GaCs3As2 (P21/c), (11-2) surface
functional: ML-r2SCAN+rVV10
surface formation energy: 0.28 J/m²

AlMgLiS3 (Cm), (51-2) surface
functional: ML-DFT-r2SCAN
surface formation energy: 0.62 J/m²

Mo3Zr2C5 (P63/mmc), (10-11) surface
functional: ML-DFT-r2SCAN
surface formation energy: 2.79 J/m²

Ti7C (P63/mmc), (10-10) surface
functional: ML-DFT-r2SCAN
surface formation energy: 2.08 J/m²